Calculated results with some random noise added

Q: What does approximate HSE06 give for the nearest-neighbour configuration of Sc substituting for Al and substitutional Y on the Al site in 2H-AlN?
A: The neutral-state association energy is -0.47 eV.

Task: estimate the approximate HSE06 result for a complex of the C interstitial and substitutional Ga on the Si site at nearest-neighbour separation in diamond cubic Si (Fd-3m).
Answer: stabilization energy of the pair in Ga_Si(-1) + C_i(0) → Ga_Si–C_i(-1) 0.34 eV

Q: What does approximate HSE06 give for an interstitial F atom paired with substitutional In on the Ga site at nearest-neighbour distance in wurtzite GaN (remark: In_Ga–F_i(+1) is lower with its parts further apart; In_Ga–F_i can rearrange into a lower defect; the host may rearrange around In_Ga–F_i(+1); F_i can rearrange into a lower defect)?
A: The binding energy (positive if they attract) (Fermi level at the valence band's top) is -0.24 eV.

Task: estimate the approximate HSE06 result for substitutional F on the O sublattice next to N on the O site in polar orthorhombic HfO2 (Pca21).
Answer: thermodynamic +4/+2 level above the valence band 1.01 eV